Approximate values from a learned model (not simulated directly)

- WRuSi (C2/m): ML-r2SCAN absorption of a small sphere in water (700 to 1350 nm) 3.79 μm²/μm³
- Sc7Zn3N2 (Cmmm): ML-r2SCAN absorption of a small sphere in water (700 to 1350 nm) 5.72 μm²/μm³
- La9Pb6O20 (Pmma): ML-r2SCAN+rVV10 absorption of a small sphere in water (700 to 1350 nm) 2.42 μm²/μm³
- Nb4C2AsS (P-6m2): ML-r2SCAN absorption of a small sphere in water (700 to 1350 nm) 4.31 μm²/μm³
- Pt2WSi (P4/mmm): ML-r2SCAN absorption of a small sphere in water (700 to 1350 nm) 4.29 μm²/μm³
- Co7Te (Fm-3m): ML-r2SCAN absorption of a small sphere in water (700 to 1350 nm) 3.84 μm²/μm³
- Ta2Nb10RuBi3 (Pmmm): ML-r2SCAN absorption of a small sphere in water (700 to 1350 nm) 3.34 μm²/μm³
- Ca3AgGa2 (P4/mmm): ML-r2SCAN absorption of a small sphere in water (700 to 1350 nm) 4.61 μm²/μm³